The numbers that follow are not calculations or measurements: all are machine-learned estimates of what the specified method would give. Some random noise has been added.

Estimated DFT (r2SCAN) | Mg substituting for Si in the interfacial region of a-In0.8Nb0.2O1.7/silicon(100) (remark: an idealized interface; a learned potential made the glass) | interfacial segregation energy | -0.6 eV
Evaluating the binding energy of the added interstitial for an extra Fe atom between lattice sites bound to the vacancy-dopant cluster SnV in silicon (remark: all defects neutral) with estimated hybrid DFT (HSE06) gives about 2.8 eV.
Property: binding energy (positive if they attract) (between neutral defects); system: a Na_Zr-Hf_i pair in monoclinic ZrHfO4 (Pc, monoclinic, alloy with ordered site occupancy); estimated hybrid DFT (HSE06) value: 8.0 eV.
System: the B–Cd complex (B_Ge–Cd_Ge) in Ge (germanium); functional: estimated hybrid DFT (HSE06); binding energy (positive if they attract) (between neutral defects): 0.3 eV.
In the case of the Cl–Mn complex (Cl_O–Mn_La) in A-La2O3, the binding energy of the complex (energy cost of separating the pair) for neutral pair from neutral constituents from estimated hybrid DFT (HSE06) is 1.1 eV.
The binding energy of the complex for neutral defects (positive if bound) that estimated hybrid DFT (HSE06) assigns to the O_Si-Cl_i associate in diamond cubic Si is 3.2 eV.
